Values estimated by a neural network for materials that may not exist

## F2Co2AlSb (I-42d)
ML-G0W0 with spin-orbit coupling results
predicted band-gap energy: 0.59 eV

## Zn0.3125Cd0.6875Se/AlAs0.75Sb0.25 on InP(110)
ML-HSE06+SOC results
remark: this method failed a lab check
valence band step from the second layer to the first layer: -0.81 eV